{"compound": "Ba4HgBi2As2", "space_group": "C2/m", "method": "ML-r2SCAN+rVV10", "plasma frequency [eV]": 0.94}
{"compound": "P-3m1 ZrS2(0001) on Ia-3 Lu2O3(110)", "method": "ML-r2SCAN+rVV10 with HSE06 band edges", "VBM of ZrS2 relative to Lu2O3 [eV]": -0.17}
{"compound": "NiFe2Zn3", "space_group": "P-3m1", "method": "ML-r²SCAN", "electrical resistivity at 300 K [μΩ·cm]": 13.4}
{"compound": "Ca2NiCu2", "space_group": "Immm", "system": "(011) surface", "method": "ML-r²SCAN", "surface formation energy [J/m²]": 0.85}
{"compound": "amorphous Si–Y–O–N (33.1 at.% Si, 6.8 at.% Y, 27.7 at.% O and 32.5 at.% N)", "method": "ML-r2SCAN+rVV10", "remark": "a learned potential made the glass", "energy of formation ΔEf [eV atom⁻¹]": -2.03}
{"compound": "NaMgSb", "space_group": "P4/nmm", "method": "ML-r2SCAN+rVV10", "mh* [mₑ]": 0.55}
{"compound": "CuZn2GaSe4", "space_group": "I-42m", "system": "Mg(Ga)", "method": "ML-HSE06", "remark": "further charges may be stable", "transition level ε(0/+) measured from the VBM [eV]": 0.01}
{"compound": "amorphous GeTeS (atomic ratio Ge:Te:S = 12:85:3)", "method": "ML-r2SCAN+rVV10", "remark": "a learned potential made the glass", "Young modulus [GPa]": 19.1}
{"compound": "(Ge,Tm)Ox-inserted amorphous SiO2/HfO2 (inserted cations: 50% Ge, 50% Tm)", "method": "ML-r²SCAN", "remark": "a learned potential made the glass; this method failed a lab check; the HfO2 is largely crystalline", "Vth shift [V]": -0.130}
{"compound": "Ni7Fe22O40", "space_group": "P2", "method": "ML-r2SCAN+U", "remark": "without LO-TO splitting", "ω_max(Γ) [1/cm]": 679}
{"compound": "amorphous Si–Al–O (29.6 at.% Si, 4.4 at.% Al and 65.9 at.% O)", "method": "ML-r²SCAN", "remark": "a learned potential made the glass", "per-atom formation energy [eV atom⁻¹]": -2.93}
{"compound": "SrNiGeO4", "space_group": "P4_122", "system": "(112) surface", "method": "ML-r2SCAN+U", "surface formation energy [J/m²]": 1.16}